| Formula | Method | Remark | Work of separation W_sep without relaxation [J/m^2] |
|---|---|---|---|
| Pb3W/a-HfO2 interface | ML-DFT-r2SCAN | a learned potential made the glass | 0.30 |
| largely disordered Hf3Ca/a-Al2O3 interface | ML-DFT-r2SCAN | a learned potential made the glass | 4.30 |
| crystalline Hf3WN4 on amorphous Al2O3 | ML-DFT-r2SCAN | a learned potential made the glass | 1.05 |
| crystalline Cr3Pt on amorphous ZrO2 with 4.5 O/nm² between them | ML-DFT-r2SCAN | a learned potential made the glass | 2.83 |